Estimated by a model fitted to DFT

Crystal & Method & Remark & Result \\
\hline
PbSe(100) deposited on MgO(100) & ML-estimated r2SCAN+rVV10 & - & ideal work of separation (W_sep) 0.44 J/m2 \\
Ti6Ge5(010) deposited on Ba2NF(10-14) & ML-estimated r2SCAN+rVV10 & this method failed a lab check: work of separation & ideal work of separation (W_sep) 1.68 J/m2 \\
TbMg(100) deposited on NbAs2(001) & ML-estimated r2SCAN+rVV10 & - & ideal work of separation (W_sep) 3.6 J/m2 \\
I41md NbAs(101) on P63/mmc Nb2GaC(0001) & ML-estimated r2SCAN+rVV10 & - & ideal work of separation (W_sep) 3.96 J/m2 \\
I4/mcm Ta2Ni(110) on R-3m RbTbSe2(0001) & ML-estimated r2SCAN+rVV10 & this method failed a lab check: work of separation & ideal work of separation (W_sep) 0.54 J/m2 \\
R-3m Ba3V2O8(0001) on P63/m Si3N4(10-10) & ML-estimated r2SCAN+rVV10 & - & ideal work of separation (W_sep) 1.83 J/m2 \\
MgB2(10-11) deposited on GeSe(100) & ML-estimated r2SCAN+rVV10 & this method failed a lab check: work of separation & ideal work of separation (W_sep) 0.98 J/m2 \\
Ir3Si(101) deposited on TbMg(100) & ML-estimated r2SCAN+rVV10 & - & ideal work of separation (W_sep) 4.27 J/m2 \\
I4/mcm Zr2Ni(101) on Pnnm CrB4(100) & ML-estimated r2SCAN+rVV10 & - & ideal work of separation (W_sep) 5.48 J/m2 \\
Ta2C(01-11) deposited on Sn2S3(101) & ML-estimated r2SCAN+rVV10 & this method failed a lab check: work of separation & ideal work of separation (W_sep) 1.61 J/m2 \\
FeAl6(001) deposited on Ge4As2Te7(0001) & ML-estimated r2SCAN+rVV10 & this method failed a lab check: work of separation & ideal work of separation (W_sep) 0.99 J/m2 \\
Pt(111) coating on Si-terminated X1 oxyorthosilicate-type La2SiO5(010) & ML-estimated r2SCAN+rVV10 & this method failed a lab check: a work of adhesion's change between two substrates & separation work 0.99 J/m2 \\
I4/mmm Gd2BiO2(103) on P212121 BaGeO3(001) & ML-estimated r2SCAN+rVV10 & this method failed a lab check: work of separation & ideal work of separation (W_sep) 1.16 J/m2 \\
ZrGe(001) deposited on Pd3Te2(110) & ML-estimated r2SCAN+rVV10 & - & ideal work of separation (W_sep) 2.26 J/m2 \\
Cmcm La3TaO7(001) on Fm-3m HgF2(110) & ML-estimated r2SCAN+rVV10 & - & ideal work of separation (W_sep) 2.15 J/m2 \\
cubic La(111) deposited on Nb3Au(111) & ML-estimated r2SCAN+rVV10 & - & ideal work of separation (W_sep) 2.97 J/m2 \\
LaRh(010) deposited on TbHg(100) & ML-estimated r2SCAN+rVV10 & - & ideal work of separation (W_sep) 2.03 J/m2 \\
Mo(110) coating on calcium hexaboride-type LaB6(111) & ML-estimated r2SCAN+rVV10 & this method has passed no lab check, and failed one on pairs that react & separation work 3.34 J/m2 \\
Zr2InN(0001) deposited on AuSn4(001) & ML-estimated r2SCAN+rVV10 & - & ideal work of separation (W_sep) 3.13 J/m2 \\
Tl(10-10) deposited on MoO3(100) & ML-estimated r2SCAN+rVV10 & this method failed a lab check: work of separation & ideal work of separation (W_sep) 0.73 J/m2 \\
Zn(0001) coating on WSi-terminated W5Si3-type W5Si3(110) & ML-estimated r2SCAN+rVV10 & this method has passed no lab check, and failed one on pairs that react & separation work 3.1 J/m2 \\
LiCoO2(0001) deposited on BaMg2Bi2(0001) & ML-estimated r2SCAN+rVV10 & - & ideal work of separation (W_sep) 1.32 J/m2 \\
ScPt3(100) deposited on SrF2(110) & ML-estimated r2SCAN+rVV10 & this method failed a lab check: work of separation & ideal work of separation (W_sep) 1.13 J/m2 \\
P6/mmm ThNi2(10-10) on R-3m HgIn(01-12) & ML-estimated r2SCAN+rVV10 & - & ideal work of separation (W_sep) 2.65 J/m2 \\